Within ML-HSE, Ge on As's site in CoAs3 (Im-3) (remark: further charges may be stable) is found to have a (0/−) thermodynamic transition level above the valence band edge of 0.01 eV.

Within ML-HSE, Cl on O's site in BeO (P63mc) (remark: further charges may be stable) is found to have a (0/−) thermodynamic transition level above the valence band edge of 8.06 eV.

The Al_{Ge} defect in tetragonal garnet calcium metagermanate was studied in ML-r2SCAN with HSE06 band edges (remark: further charges may be stable), where its (0/−) thermodynamic transition level above the valence band edge equals 1.24 eV.

The Te_{F} defect in Cs6Cl5F (C2/m) was studied in ML-HSE (remark: further charges may be stable), where its (0/−) thermodynamic transition level above the valence band edge equals 3.44 eV.

Sb on Ca's site in Ca2Sn (Pnma) was studied in ML-DD-RSH-CAM (remark: further charges may be stable), where its (0/−) thermodynamic transition level above the valence band edge equals 0.25 eV.

Within ML-r2SCAN with HSE06 band edges, the O_{F} defect in Cs2LiAl3F12 (R-3m) (remark: further charges may be stable) is found to have a (0/−) thermodynamic transition level above the valence band edge of 4.12 eV.

Within ML-DD-RSH-CAM, the Ga_{Sn} defect in ordered Sn0.5Ge0.5F3 (Fdd2) (remark: further charges may be stable) is found to have a (0/−) thermodynamic transition level above the valence band edge of 4.11 eV.

Within ML-r2SCAN with HSE06 band edges, the Si_{S} defect in Ho3CuSiS7 (P63) (remark: further charges may be stable; 4f levels left out) is found to have a (0/−) thermodynamic transition level above the valence band edge of 1.76 eV.

Within ML-r2SCAN with HSE06 band edges, the V_{Cr} defect in Er2CrS4 (Pca21) (remark: further charges may be stable; 4f levels left out) is found to have a (0/−) thermodynamic transition level above the valence band edge of 0.43 eV.

The C_{N} defect in Al3O3N (R-3m) was studied in ML-r2SCAN with HSE06 band edges (remark: further charges may be stable), where its (0/−) thermodynamic transition level above the valence band edge equals 2.84 eV.

The Fe_{Mg} defect in Cu2MgSiTe4 (I-42m) was studied in ML-HSE (remark: further charges may be stable), where its (0/−) thermodynamic transition level above the valence band edge equals 1.37 eV.

The As_{Se} defect in K3LiPu2Se6 (C2/m) was studied in ML-r2SCAN with HSE06 band edges (remark: further charges may be stable), where its (0/−) thermodynamic transition level above the valence band edge equals 0.97 eV.

Within ML-r2SCAN with HSE06 band edges, Ti on Nb's site in Sr2DyNbO6 (P21/c) (remark: further charges may be stable; 4f levels left out) is found to have a (0/−) thermodynamic transition level above the valence band edge of 1.19 eV.

The As_{Te} defect in Ca2Cd6In3Sb7Te14 (P-1) was studied in ML-DD-RSH-CAM (remark: further charges may be stable), where its (0/−) thermodynamic transition level above the valence band edge equals 0.00 eV.

Within ML-r2SCAN+rVV10 with HSE06 band edges, Mg on In's site in Bi4In2S9 (P-3c1) (remark: further charges may be stable) is found to have a (0/−) thermodynamic transition level above the valence band edge of 0.00 eV.

The V_{Au} defect in Na2AuSb (Cmcm) was studied in ML-r2SCAN+rVV10 with HSE06 band edges (remark: further charges may be stable), where its (0/−) thermodynamic transition level above the valence band edge equals 0.27 eV.

F on O's site in NaPbB5O9 (P21/c) was studied in ML-DD-RSH-CAM (remark: further charges may be stable), where its (0/−) thermodynamic transition level above the valence band edge equals 6.34 eV.

A Dy dopant on a Ge site in CuInGeSe₄ (I4̄, no. 82) was studied in ML-r2SCAN+rVV10 with HSE06 band edges (remark: further charges may be stable; 4f levels left out), where its (0/−) thermodynamic transition level above the valence band edge equals 0.25 eV.

The F_{S} defect in Ga2S3 (gallium sesquisulfide) (I41/amd) was studied in ML-r2SCAN with HSE06 band edges (remark: further charges may be stable), where its (0/−) thermodynamic transition level above the valence band edge equals 2.07 eV.

Within ML-r2SCAN+rVV10 with HSE06 band edges, O on Te's site in WTe2 (P63/mmc) (remark: further charges may be stable) is found to have a (0/−) thermodynamic transition level above the valence band edge of 1.43 eV.

N on O's site in Ba3Sb2O (Pbam) was studied in ML-HSE (remark: further charges may be stable), where its (0/−) thermodynamic transition level above the valence band edge equals 0.42 eV.

Within ML-HSE, the N_{i} defect in Zn4SiN4 (I-4) (remark: further charges may be stable) is found to have a (0/−) thermodynamic transition level above the valence band edge of 2.07 eV.

Within ML-r2SCAN with HSE06 band edges, N on S's site in AgZn2InS4 (I-42m) (remark: further charges may be stable) is found to have a (0/−) thermodynamic transition level above the valence band edge of 0.61 eV.

The N_{S} defect in NaTaS5 (P21/c) was studied in ML-r2SCAN+rVV10 with HSE06 band edges (remark: further charges may be stable), where its (0/−) thermodynamic transition level above the valence band edge equals 1.08 eV.

The F_{i} defect in CaF2 (calcium fluoride) (Pbcn) was studied in ML-r2SCAN with HSE06 band edges (remark: further charges may be stable), where its (0/−) thermodynamic transition level above the valence band edge equals 2.52 eV.

Within ML-HSE, Te vacancy in AlTe (C2/m) (remark: further charges may be stable) is found to have a (0/−) thermodynamic transition level above the valence band edge of 1.25 eV.

Within ML-DD-RSH-CAM, Mn on Al's site in Al8SbAs7 (F-43m) (remark: further charges may be stable) is found to have a (0/−) thermodynamic transition level above the valence band edge of 0.55 eV.

Within ML-r2SCAN with HSE06 band edges, Te on Mg's site in Ca4MgNiTe2O12 (P21/c) (remark: further charges may be stable) is found to have a (0/−) thermodynamic transition level above the valence band edge of 4.00 eV.

The As_{Se} defect in RbBSe3 (P21/c) was studied in ML-r2SCAN with HSE06 band edges (remark: further charges may be stable), where its (0/−) thermodynamic transition level above the valence band edge equals 0.90 eV.

The Ge_{Si} defect in Na2SiO2(OH)2·4H2O (P-1) was studied in ML-HSE (remark: further charges may be stable), where its (0/−) thermodynamic transition level above the valence band edge equals 5.67 eV.

Within ML-HSE, the H_{i} defect in apatite-type SVAP (remark: further charges may be stable) is found to have a (0/−) thermodynamic transition level above the valence band edge of 4.81 eV.

Within ML-HSE, the Ni_{Sn} defect in SrBe2Ag6Sn3Se12 (I-4) (remark: further charges may be stable) is found to have a (0/−) thermodynamic transition level above the valence band edge of 0.16 eV.